Surrogate-model predictions

With ML-predicted r2SCAN+rVV10, we obtain for rhombohedral NiS(10-11) covered by tetragonal Ta4N5(001) a work of separation of 1.64 J/m².

Calculations on orthorhombic LaGaO3(100) covered by tetragonal ZrSiSe(001) with ML-predicted r2SCAN+rVV10 (remark: this method failed a lab check: work of separation) yield a work of separation of 0.38 J/m².

Calculations on Pm-3m Pd3Sn(110) on I-42d AgInS2(110) with ML-predicted r2SCAN+rVV10 (remark: this method failed a lab check: work of separation) yield a work of separation of 1.69 J/m².

With ML-predicted r2SCAN+rVV10, we obtain for orthorhombic Co2Si(001) covered by trigonal PtTe2(0001) a work of separation of 1.63 J/m².

With ML-predicted r2SCAN+rVV10, we obtain for monoclinic Pd5B2(100) covered by orthorhombic Ir2Si(001) a work of separation of 3.24 J/m².

With ML-predicted r2SCAN+rVV10, we obtain for P-3m1 Ti2O(0001) on P-3m1 CaMg2As2(0001) (remark: this method failed a lab check: work of separation) a work of separation of 1.68 J/m².

With ML-predicted r2SCAN+rVV10, we obtain for cubic GaAs(100) covered by tetragonal V3B2(201) (remark: this method failed a lab check: work of separation) a work of separation of 2.71 J/m².

With ML-predicted r2SCAN+rVV10, we obtain for Cmce KO(111) on Fm-3m Na2Se(111) a work of separation of 0.67 J/m².

With ML-predicted r2SCAN+rVV10, we obtain for SiO2(101) (P43212) covered by cubic SrHg(110) (remark: this method failed a lab check: work of separation) a work of separation of 2.49 J/m².

With ML-predicted r2SCAN+rVV10, we obtain for Im-3m W(111) on P-3m1 ZrTe2(0001) a work of separation of 1.66 J/m².

With ML-predicted r2SCAN+rVV10, we obtain for cubic BaSnO3(100) covered by tetragonal PrOCl(001) a work of separation of 0.66 J/m².

Calculations on Pt3Sn(111) bonded to cubic perovskite-type KTaO3(110) with ML-predicted r2SCAN+rVV10 (remark: this method failed a lab check: a work of adhesion's change between two substrates) yield a work of separation of 0.72 J/m².

Calculations on W(111) (Im-3m) covered by cubic AuZn(100) with ML-predicted r2SCAN+rVV10 yield a work of separation of 3.77 J/m².

Calculations on P-31c Ti6O(10-10) on Cmc21 Si2N2O(110) with ML-predicted r2SCAN+rVV10 (remark: this method failed a lab check: work of separation) yield a work of separation of 3.69 J/m².

With ML-predicted r2SCAN+rVV10, we obtain for Fd-3m LaRh2(100) on Fm-3m ScSe(100) a work of separation of 2.1 J/m².

With ML-predicted r2SCAN+rVV10, we obtain for cubic Pd3Sn(100) covered by cubic NbRh3(100) a work of separation of 5.41 J/m².

With ML-predicted r2SCAN+rVV10, we obtain for hexagonal PbI2(0001) [4H polytype] covered by trigonal CaZn2As2(10-11) a work of separation of 0.24 J/m².

With ML-predicted r2SCAN+rVV10, we obtain for orthorhombic NbB(010) covered by orthorhombic Cr3C(010) a work of separation of 5.56 J/m².

With ML-predicted r2SCAN+rVV10, we obtain for Im-3m Ta(111) on P-3m1 TiSe2(0001) a work of separation of 2.29 J/m².

With ML-predicted r2SCAN+rVV10, we obtain for cubic YbIn(111) covered by cubic Ir(110) a work of separation of 3.78 J/m².

With ML-predicted r2SCAN+rVV10, we obtain for orthorhombic BaPdS2(010) covered by hexagonal CaIn2P2(0001) a work of separation of 0.92 J/m².

With ML-predicted r2SCAN+rVV10, we obtain for Fm-3m Tl2PtCl6(111) on P63/mmc K3Sb(10-10) a work of separation of 0.62 J/m².

With ML-predicted r2SCAN+rVV10, we obtain for rhombohedral HgIn(10-14) covered by cubic ScSe(100) a work of separation of 0.99 J/m².

Calculations on orthorhombic Te2SO7(010) covered by cubic Pd13Te3(100) with ML-predicted r2SCAN+rVV10 (remark: this method failed a lab check: work of separation) yield a work of separation of 0.43 J/m².

Calculations on orthorhombic Ba2In2O5(100) covered by tetragonal ZnSb2O6(101) with ML-predicted r2SCAN+rVV10 yield a work of separation of 2.24 J/m².

Calculations on Ca(111) bonded to α-MoB-type MoB(110) with ML-predicted r2SCAN+rVV10 (remark: this method has passed no lab check, and failed one on pairs that react) yield a work of separation of 2.46 J/m².

Calculations on orthorhombic Ca3Ti2O7(110) covered by rhombohedral B13C2(0001) with ML-predicted r2SCAN+rVV10 (remark: this method failed a lab check: work of separation) yield a work of separation of 2.25 J/m².

Calculations on trigonal HfTe2(0001) covered by tetragonal PdHg(110) with ML-predicted r2SCAN+rVV10 yield a work of separation of 0.69 J/m².

Calculations on cubic KMgF3(100) covered by cubic FeCo(110) with ML-predicted r2SCAN+rVV10 (remark: this method failed a lab check: work of separation) yield a work of separation of 0.64 J/m².

With ML-predicted r2SCAN+rVV10, we obtain for C2/m Ni3Sn4(100) on Fm-3m BaO(100) (remark: this method failed a lab check: work of separation) a work of separation of 1.51 J/m².

With ML-predicted r2SCAN+rVV10, we obtain for Sr(001) bonded to trigonal boria-type B2O3(01−11) (remark: this method failed a lab check: a work of adhesion's change between two substrates) a work of separation of 0.61 J/m².

Calculations on Cu(111) bonded to CrB-type YSi(010) with ML-predicted r2SCAN+rVV10 (remark: this method has passed no lab check, and failed one on pairs that react) yield a work of separation of 2.33 J/m².